Within ML-r2SCAN+rVV10, C60H40 glass (1.895 g/cm3) (remark: a learned potential made the glass) is found to have an E_form of 0.18 eV per atom.
K66La34 glass was studied in ML-r2SCAN meta-GGA (remark: a learned potential made the glass), where its E_form equals -0.06 eV per atom.
Within ML-r2SCAN meta-GGA, Fe76Co16B3P5 glass (remark: a learned potential made the glass) is found to have an E_form of 0.04 eV per atom.
amorphous Ti74C14Si8Zr4 oxide was studied in ML-r2SCAN+rVV10 (remark: a learned potential made the glass), where its E_form equals -3.13 eV per atom.
Within ML-r2SCAN+rVV10, amorphous Mo53Si38Y9 oxide (remark: a learned potential made the glass) is found to have an E_form of -2.63 eV per atom.
Within ML-r2SCAN+rVV10, 93.1P2O5-2.9Li2O-3.9TiO2 glass (mol%) (remark: a learned potential made the glass) is found to have an E_form of -2.24 eV per atom.
Within ML-r2SCAN+rVV10, Nb58S17Te25 glass (remark: a learned potential made the glass) is found to have an E_form of -0.43 eV per atom.
Ni58Sn27B15 glass was studied in ML-r2SCAN meta-GGA (remark: a learned potential made the glass), where its E_form equals -0.05 eV per atom.
46.1GeO2-16.4Al2O3-15.1Ta2O5-22.4SiO2 glass (mol%) was studied in ML-r2SCAN+rVV10 (remark: a learned potential made the glass), where its E_form equals -2.56 eV per atom.
Within ML-r2SCAN meta-GGA, amorphous Fe84B8Ni8 (remark: a learned potential made the glass) is found to have an E_form of 0.09 eV per atom.
39.9Al2O3-37.8SiO2-22.4ZrO2 glass (mol%) was studied in ML-r2SCAN+rVV10 (remark: a learned potential made the glass), where its E_form equals -3.20 eV per atom.
Within ML-r2SCAN+rVV10, amorphous Zn61Ag39 oxide (remark: a learned potential made the glass) is found to have an E_form of -1.10 eV per atom.
amorphous Bi62Ga10S28 was studied in ML-r2SCAN+rVV10 (remark: a learned potential made the glass), where its E_form equals -0.17 eV per atom.
Within ML-r2SCAN+rVV10, 46TiO2-32HfO2-22WO3 glass (mol%) (remark: a learned potential made the glass) is found to have an E_form of -3.12 eV per atom.
57SiO2-43SrO glass (mol%) was studied in ML-r2SCAN+rVV10 (remark: a learned potential made the glass), where its E_form equals -3.18 eV per atom.
Within ML-r2SCAN+rVV10, Ge15As7S78 glass (remark: a learned potential made the glass) is found to have an E_form of -0.10 eV per atom.
Ge13Se47Ta40 glass was studied in ML-r2SCAN+rVV10 (remark: a learned potential made the glass), where its E_form equals -0.59 eV per atom.
Within ML-r2SCAN+rVV10, amorphous Ti59Zr32Ta9 oxide (remark: a learned potential made the glass) is found to have an E_form of -3.40 eV per atom.
Within ML-r2SCAN+rVV10, amorphous Hf58Al26Sc16 oxide (remark: a learned potential made the glass) is found to have an E_form of -3.63 eV per atom.
25Lu2O3-39.5ZnO-28.9HfO2-6.6Y2O3 glass (mol%) was studied in ML-r2SCAN+rVV10 (remark: a learned potential made the glass), where its E_form equals -3.20 eV per atom.
Within ML-r2SCAN+rVV10, Si58H25Ni9Ge8 glass (2.010 g/cm3) (remark: a learned potential made the glass) is found to have an E_form of 0.12 eV per atom.
Within ML-r2SCAN+rVV10, 28.3Ta2O5-43.5GeO2-16.7Nb2O5-11.6SiO2 glass (mol%) (remark: a learned potential made the glass) is found to have an E_form of -2.61 eV per atom.
Within ML-r2SCAN+rVV10, 80.7SiO2-10.5B2O3-8.8CaO glass (mol%) (remark: a learned potential made the glass) is found to have an E_form of -2.92 eV per atom.
Within ML-r2SCAN+rVV10, 34.2Al2O3-65.8HfO2 glass (mol%) (remark: a learned potential made the glass) is found to have an E_form of -3.49 eV per atom.
Within ML-r2SCAN+rVV10, 80.4SiO2-16.5ZrO2-3.1Y2O3 glass (mol%) (remark: a learned potential made the glass) is found to have an E_form of -3.11 eV per atom.
Within ML-r2SCAN+rVV10, amorphous Sn64B36 oxide (remark: a learned potential made the glass) is found to have an E_form of -1.94 eV per atom.
amorphous Mo76Mg12Hf12 oxide was studied in ML-r2SCAN+rVV10 (remark: a learned potential made the glass), where its E_form equals -2.50 eV per atom.
amorphous In70Sn20Na10 oxide was studied in ML-r2SCAN+rVV10 (remark: a learned potential made the glass), where its E_form equals -1.79 eV per atom.
Within ML-r2SCAN+rVV10, Ge32S17Se34Te17 glass (remark: a learned potential made the glass) is found to have an E_form of -0.15 eV per atom.
Si0.64Al0.36O1.192N0.419 glass was studied in ML-r2SCAN+rVV10 (remark: a learned potential made the glass), where its E_form equals -2.47 eV per atom.
Within ML-r2SCAN meta-GGA, Ge89Si11 glass (remark: a learned potential made the glass) is found to have an E_form of 0.22 eV per atom.
Within ML-r2SCAN+rVV10, Cu60H36Si4 glass (2.226 g/cm3) (remark: a learned potential made the glass) is found to have an E_form of 0.24 eV per atom.